Estimates, from a fitted model

# ML-estimated Debye temperature θ_D [K]; ML-estimated formation enthalpy [eV/atom]
As2 Mg1 Sn1, 270 -0.37
B2 P1 W5, 410 -0.27
Ga2 La1 Ni3, 350 -0.52
Ge2 La1 Rh4, 310 -0.74
Fe2 O2 Si1 Tm1 (I4/mmm), 410 -1.9
I1 Mo1 O4 Tb1, 250 -2.5
P15Zr2S15, 260 -0.49
MnNi1.75Sb0.3P0.7, 330 -0.45
B1 Cl2 H8 O2 Ti4, 440 -1.1
Fe1.05Te0.3S0.7, 260 -0.42
Lu2 Te3, 180 -1.5
Au1 Br1 O1, 160 -0.10
NbAlOs2, 420 -0.53
Tb3Tl, 160 -0.36
B8 Nb7 Ni3, 670 -0.71
B2 Nb5 O1, 520 -1.0